Estimates, from a fitted model

Columns: ML-estimated Debye temperature θ_D [K]; ML-estimated thermal conductivity [W/m·K]; ML-estimated average volume per atom [Å³]; ML-estimated formation enthalpy [eV/atom]; ML-estimated shear modulus [GPa]
Ni2Ge (dinickel germanide): 339 22.0 11.61 -0.31 49.1
FeBe13: 1030 45.3 8.16 -0.07 122
MnGe6Pb8S21: 200 0.82 24.4 -0.53 16.6
LaNi2P0.24Ge1.76: 319 13.1 17.02 -0.73 47.1
CuSb (P4/mmm): 236 37.0 19.45 -0.03 26.2
CdMg2Sb2: 213 1.57 26.4 -0.36 17.6
Mg10Nd2Hg6Sb4Pd3: 206 16.7 22.0 -0.50 27.1
Cu3Co4NaO12: 576 6.5 9.20 -1.05 91
Mg2Ge0.9Si0.1: 489 4.26 21.7 -0.35 46.4
RbS2N3: 190 1.72 20.4 -0.02 6.8
Zn2YbS2: 298 2.31 20.1 -1.32 37.6
YTc2Ir2Gd: 240 11.2 18.52 -0.48 54
K2ZnO2: 309 2.47 17.80 -1.60 18.9
NaBaVO4: 340 2.04 15.33 -2.79 28.2
IrCa3: 223 15.3 29.0 -0.32 17.4
DyB2C: 593 31.4 10.95 -0.59 118
SnTiTe2 (I4/mmm): 195 8.0 26.5 -0.60 22.0
WTiV: 344 25.1 15.65 -0.07 66
Ca3WC7: 386 7.8 14.60 -0.08 45.3
ReCaH4O6F: 313 1.28 11.46 -1.76 17.5
Cu0.62Pd0.38: 307 186 12.97 -0.13 46.8
Ba2CaNiSn2Ge3: 239 11.3 26.2 -0.62 28.3
TaZrHf: 163 17.0 21.2 -0.07 30.7
Pb0.9Cd0.1Mo: 242 4.83 20.9 0.20 52